Surrogate-model predictions

| Compound | Space group | Case | Method | Remark | Result |
|---|---|---|---|---|---|
| low quartz (SiO2) | - | F on O's site next to interstitial N | estimated HSE06 | shallow levels aren't counted | E(0/-2) − E_VBM 7.14 eV |
| monoclinic HfO2 | - | complex formed by vanadium at an interstitial site and an Al-on-Hf substitution | ML-predicted HSE06 | shallow levels aren't counted | (3+/2+) defect level above the top of the valence band 0.04 eV |
| wurtzite GaN | - | Ti on Ga's site next to interstitial F | surrogate HSE06 | shallow levels aren't counted | E(+1/0) − E_VBM 0.25 eV |
| 4H-SiC | - | nearest-neighbor pair of interstitial Mn and a Re_C substitution | estimated HSE06 | shallow levels aren't counted | transition level above valence band (+4/+3) 0.43 eV |
| beta-Ga2O3 | - | Mo on Ga's site next to N on O's site | ML-estimated HSE06 | shallow levels aren't counted | +1/0 level relative to the VBM 2.61 eV |
| sinoite (Si2N2O) | - | sulfur substituting for nitrogen next to a silicon vacancy | estimated HSE06 | shallow levels aren't counted | energy of the +1/0 transition above the valence band top 1.61 eV |
| theta-Al2O3 | C2/m | complex of Zn substituting for Al and the Ge_Al substitutional defect at nearest-neighbour separation | ML-predicted HSE06 | shallow levels aren't counted | energy of the +1/0 transition above the valence band top 0.43 eV |
| argutite (GeO2) | - | 1NN complex of one C atom in place of a host O atom with substitutional Zn on the Ge site | ML-estimated HSE06 | shallow levels aren't counted | thermodynamic +2/0 level above the valence band 2.4 eV |